Surrogate-model predictions

rutile titanium dioxide, carbon-rhenium pair (CO–ReTi); ML-hybrid DFT (HSE06); binding energy (positive if they attract) (C_O(+4) + Re_Ti(+2) → C_O–Re_Ti(+6)) -0.12 eV
wurtzite GaN (space group P63mc), Re on Ga's site next to interstitial Li; ML-hybrid DFT (HSE06); binding energy (positive if they attract) (Fermi level at the conduction band's bottom) 0.83 eV
monoclinic HfO2 (space group P21/c), Cu on Hf's site next to Ti on Hf's site; ML-estimated hybrid DFT (HSE06); binding energy (positive if they attract) (Cu_Hf(-2) + Ti_Hf(0) → Cu_Hf–Ti_Hf(-2)) 0.36 eV
tetragonal SrTiO3 (space group I4/mcm), Ga on O's site next to Sc on Ti's site; estimated hybrid DFT (HSE06); binding energy (positive if they attract) (Fermi level at the conduction band's bottom) -0.17 eV
monoclinic zirconia, tantalum-tungsten pair (TaZr–WZr); ML-predicted hybrid DFT (HSE06); binding energy (positive if they attract) (Fermi level at the conduction band's bottom) 0.15 eV
Si (silicon), carbon-potassium pair (C_{Si}–K_{i}); surrogate hybrid DFT (HSE06); binding energy (positive if they attract) (Fermi level at the conduction band's bottom) -0.13 eV
hexagonal lanthanum oxide, nitrogen-beryllium pair (N_{O}–Be_{i}); ML-predicted hybrid DFT (HSE06); binding energy (positive if they attract) (N_O(-1) + Be_i(+2) → N_O–Be_i(+1)) 1.07 eV
C (space group Fd-3m), interstitial F next to interstitial O; ML-estimated hybrid DFT (HSE06); binding energy (positive if they attract) (Fermi level at the conduction band's bottom) -0.57 eV
monoclinic HfZrO4 (HZO) (space group Pc, No. 7), vacancy-vacancy pair (VHf–VHf), alloy in an ordered configuration; ML-predicted hybrid DFT (HSE06); binding energy (positive if they attract) (v_Hf(-4) + v_Hf(-2) → v_Hf–v_Hf(-6)) -0.08 eV
4H-silicon carbide, boron-nickel pair (BSi–NiC); ML-predicted hybrid DFT (HSE06); binding energy (positive if they attract) (B_Si(-1) + Ni_C(0) → B_Si–Ni_C(-1)) 1.34 eV
hafnon (hafnium silicate), boron-phosphorus pair (BSi–PHf); ML-hybrid DFT (HSE06); binding energy (positive if they attract) (B_Si(-1) + P_Hf(-1) → B_Si–P_Hf(-2)) 0.07 eV
β-silicon nitride, hafnium-scandium pair (HfSi–ScSi); ML-predicted hybrid DFT (HSE06); binding energy (positive if they attract) (between neutral defects) 0.16 eV